Neural-network predictions (not simulated directly)

Crystal	Space group	Method	Average electron effective mass [m0]
CoHoCsSe3	Cmcm	ML-r2SCAN+rVV10	3
InEuAsPO6	R-3	ML-r²SCAN	0.5
AlPH12C5	P21/c	ML-r2SCAN+rVV10	1.4
americium tribromide	P63/m	ML-r²SCAN	10
CoTl2Br4	P21/m	ML-r2SCAN+U+rVV10	13
SnScAgS4	Imma	ML-r²SCAN	0.22
Ca3C3Cl2	Cmcm	ML-r²SCAN	0.7
(NH4)2SnCl6	Fm-3m	ML-r2SCAN+rVV10	0.5
CrTeBr	Pnma	ML-r2SCAN+rVV10	1.1
C6F10Cl2N2	P-1	ML-r2SCAN+rVV10	6
RhFeBaO6	P312	ML-r2SCAN+U	7
C17H12Cl2FeO	Fmmm	ML-r2SCAN+rVV10	6
CsRbTaVN4	I-4	ML-r2SCAN+rVV10	0.7
CoSn3F3	Im-3	ML-r2SCAN+rVV10	0.7
Al2Si2Pb3C2O14	C2/m	ML-r²SCAN	0.9
C16H8Cl2Cu2N4O2	P-1	ML-r2SCAN+rVV10	5